These calculated values have been blurred a little, so none is exact.

Within the approximate r2SCAN meta-GGA approximation, the lowest energy found relative to the nearest pair (charge 0, 3.61 Å apart) for Be substituting for Si complexed with S substituting for C in 4H-CSi takes the value 1.8 eV.
In approximate r2SCAN meta-GGA, the lowest energy found relative to the nearest pair (charge -1, 4.63 Å apart) associated with Ge substituting for Zr complexed with N substituting for O in monoclinic O2Zr is about 0.59 eV.
The entry for C on O's site next to Mg on Hf's site in monoclinic HfO2 (P21/c) records the approximate r2SCAN meta-GGA lowest energy found relative to the nearest pair (charge -4, 4.92 Å apart) as about -1.20 eV.
We consider Be substituting for Ga complexed with a N monovacancy in GaN, for which the approximate r2SCAN meta-GGA lowest energy found relative to the nearest pair (charge +2, 3.23 Å apart) is about 1.09 eV.
In the case of N substituting for O complexed with Zr substituting for Sc in bixbyite O3Sc2, the lowest energy found relative to the nearest pair (charge 0, 4.18 Å apart) from approximate r2SCAN meta-GGA is about 0.48 eV.
Approximate r2SCAN meta-GGA | S substituting for O complexed with Zr substituting for Ga in monoclinic Ga2O3 | lowest energy found relative to the nearest pair (charge +1, 4.4 Å apart) | -0.3 eV
The value we adopt for the approximate r2SCAN meta-GGA lowest energy found relative to the nearest pair (charge -2, 4.05 Å apart) of Ga substituting for Zr complexed with N substituting for O in monoclinic O2Zr is 0.45 eV.
Approximate r2SCAN meta-GGA | F substituting for O complexed with a Hf monovacancy in o-HfO2 (Pca21, #29) (remark: F_O–v_Hf can rearrange into a lower defect) | lowest energy found relative to the nearest pair (charge -3, 3.26 Å apart) | 1.19 eV
For C on O's site next to Mo on In's site in bixbyite In2O3 (Ia-3) (remark: a level of C_O–Mo_In may be missing), the lowest energy found relative to the nearest pair (charge +1, 4.28 Å apart) expected from approximate r2SCAN meta-GGA is about 2.17 eV.
The value we adopt for the approximate r2SCAN meta-GGA lowest energy found relative to the nearest pair (charge -1, 4.77 Å apart) of Ba substituting for Hf complexed with F substituting for O in monoclinic HfO2 is 0.4 eV.
Note that the approximate r2SCAN meta-GGA lowest energy found relative to the nearest pair (charge +1, 4.54 Å apart) for Ca substituting for Ga complexed with F substituting for N in GaN is 1.4 eV.
The lowest energy found relative to the nearest pair (charge 0, 4.01 Å apart) that approximate r2SCAN meta-GGA assigns to substitutional Ga complexed with substitutional N in Ge is 0.56 eV.
For a system consisting of C substituting for Ga complexed with Ge substituting for Ga in GaN, the approximate r2SCAN meta-GGA lowest energy found relative to the nearest pair (charge +2, 4.5 Å apart) is 0.16 eV.
For a system consisting of Si on Sc's site next to a vacancy of O in cubic Sc2O3 (Ia-3), the approximate r2SCAN meta-GGA lowest energy found relative to the nearest pair (charge +3, 4.8 Å apart) is about 0.62 eV.
